Surrogate-model predictions

[ML-predicted HSE06] polar orthorhombic HfO2, W occupying one Hf site with an interstitial K atom as its nearest neighbour (remark: shallow levels aren't counted): -3/-5 level, VBM-referenced = 5.65 eV